According to ML-r2SCAN+rVV10, amorphous La2O3–HfO2–PbO–Bi2O3 (36.2 mol% La2O3, 35.5 mol% HfO2, 22.7 mol% PbO, 5.7 mol% Bi2O3) (remark: a learned potential made the glass) has an avg. CN of cations of 5.90.

At the ML-r2SCAN+rVV10 level, amorphous Al2O3–SiO2–MgO (66.7 mol% Al2O3, 26.7 mol% SiO2, 6.7 mol% MgO) (remark: a learned potential made the glass) shows an avg. CN of cations of 4.51.

According to ML-r2SCAN+rVV10, amorphous SnO2–ZnO–ZrO2–In2O3 (42.2 mol% SnO2, 31.4 mol% ZnO, 18.4 mol% ZrO2, 8.1 mol% In2O3) (remark: a learned potential made the glass) has an avg. CN of cations of 5.51.

At the ML-r2SCAN+rVV10 level, amorphous Si0.64Ca0.23La0.13O0.72N0.66 (remark: a learned potential made the glass) shows an avg. CN of cations of 4.87.

At the ML-r2SCAN+rVV10 level, amorphous La88Hf12 oxynitride with 5% N (remark: a learned potential made the glass) shows an avg. CN of cations of 6.26.

At the ML-r2SCAN+rVV10 level, amorphous Al83Y17 oxynitride with 11% N (remark: a learned potential made the glass) shows an avg. CN of cations of 4.74.

At the ML-r2SCAN+rVV10 level, amorphous Hf54Y29Zr17 oxide (remark: a learned potential made the glass) shows an avg. CN of cations of 6.48.

According to ML-r2SCAN+rVV10, amorphous Sn42Ga26Si16In16 oxide (remark: a learned potential made the glass) has an avg. CN of cations of 5.22.

According to ML-r2SCAN+rVV10, amorphous Si0.61Ca0.39O1.21N0.27 (remark: a learned potential made the glass) has an avg. CN of cations of 4.82.

According to ML-r2SCAN+rVV10, amorphous Hf91H9 oxide (remark: a learned potential made the glass) has an avg. CN of cations of 6.31.

According to ML-r2SCAN+rVV10, amorphous SnO2–ZrO2–SiO2–In2O3 (42.7 mol% SnO2, 27.1 mol% ZrO2, 26 mol% SiO2, 4.2 mol% In2O3) (remark: a learned potential made the glass) has an avg. CN of cations of 5.48.

According to ML-r2SCAN+rVV10, amorphous ZrO2–SiO2–HfO2 (68 mol% ZrO2, 18 mol% SiO2, 14 mol% HfO2) (remark: a learned potential made the glass) has an avg. CN of cations of 6.03.